Estimates from a network trained on simulations for known or invented materials (not first-principles results)

U2Co3Si (space group P63/mmc), neutral missing cobalt atom, Co-rich conditions
functional: ML-r²SCAN
E_f: 1.89 eV